Source of all values: a machine-learned model estimating the named method's output, not calculations or measurements. Some random noise has been added.

Method: ML-HSE06 hybrid DFT; property: pairwise binding energy; structure: a defect pair in single-layer WS₂ with the P_S substitutional defect next to a vacancy left by a missing S atom (remark: all defects neutral); value: about 0.9 eV.
Applied to a F–Ni defect pair (F_Ge–Ni_Ge) in α-germanium, ML-HSE06 hybrid DFT gives the complex binding energy for neutral pair from neutral constituents (positive = bound) as about 1.19 eV.
For substitutional Bi located at the Si(110)/IrSn₂ boundary (remark: an idealized interface), we find the ML-r2SCAN meta-GGA bulk-to-interface transfer energy (dopant energy at the best interface site minus that in the semiconductor) to be -1.32 eV.
In the case of the (Co_i–W_i) defect complex in rutile SnO2 (P42/mnm, No. 136), the association energy (positive = bound) for neutral pair from neutral constituents from ML-HSE06 hybrid DFT is -0.2 eV.
Modelling Ga on a host lattice site located at the Si(110)/SrSi (relaxed from COD 1538529) boundary (remark: an idealized interface) with ML-r2SCAN meta-GGA, one finds that the segregation energy (final minus initial energy as the dopant leaves the semiconductor interior for the best interface site) is -1.20 eV.
With ML-HSE06 hybrid DFT, the binding energy E_b (energy released on pairing) for neutral pair from neutral constituents for Ag on Si's site next to interstitial Sc in diamond cubic Si (Fd-3m) is 2.2 eV.
Evaluating the association energy for neutral defects (energy cost of separating the pair) for a Bi–Cd defect pair (Bi_O–Cd_Ga) in beta-Ga2O3 (C2/m) with ML-HSE06 hybrid DFT gives 2.0 eV.
Method: ML-HSE06 hybrid DFT; property: binding energy for neutral pair from neutral constituents (energy cost of separating the pair); structure: an Au(Ge)-Pd(Ge) pair in α-Ge; value: 0.5 eV.
Entry for Ag on In's site next to interstitial S in bixbyite In2O3 (Ia-3): ML-HSE06 hybrid DFT binding energy Eb for neutral defects (> 0 is attractive) = about 2.2 eV.
The short answer is that the ML-r²SCAN+rVV10 relaxed separation energy per unit area for Cu(111) deposited over Cl at a coverage of 0.70 ML on Ga₂O₃(100) (β-gallia type) (remark: this method failed a lab check: a work of adhesion's change between two substrates) is 0.3 J/m^2.
The ML-r2SCAN meta-GGA data give the solute segregation energy (energy with the dopant at its preferred interface site less that with it in the semiconductor) for S occupying one Si site at the interface of PtGe (MnP type) on Si(111) (remark: an idealized interface) as -1.37 eV.
System: the interface between La(111) and anti-rutile-structured Ti₂N(101) containing 2.6 atoms of F per square nanometre (remark: not checked against measurements); functional: ML-r2SCAN meta-GGA; relaxed work of separation: 1.60 J/m^2.
At the ML-r²SCAN+rVV10 level, the relaxed adhesion energy (work per area to split the interface, minimized over which surface keeps the impurity) for the interface between Cd(0001) and litharge-structured SnO(001) containing 1.0e15 B atoms per square centimetre (remark: this method failed a lab check: a work of adhesion's change between two substrates) is about 0.4 J/m^2.
Based on ML-r2SCAN meta-GGA, the relaxed work of adhesion for RuAl(110) on orthorhombic perovskite-structured SrHfO₃(001) with H at an areal density of 7.4 nm^-2 between them (remark: not checked against measurements) is estimated at 0.7 J/m^2.
